At the ML-r2SCAN+U level, BaMnP2O7 (space group P21/c) shows an estimated E_g^dir of 4.37 eV.
According to ML-r2SCAN, rhombohedral TeBa2HfS6 (space group R3) has a Debye sound velocity v_D of 2.24 km/s.